Calculated results with some random noise added

approximate HSE06 run on HfO2 [Pca21], Al on Hf's site next to Sc on Hf's site (remark: the host may rearrange around Al_Hf–Sc_Hf(0)) finished: (0/-2) transition level above the valence band = 1.33 eV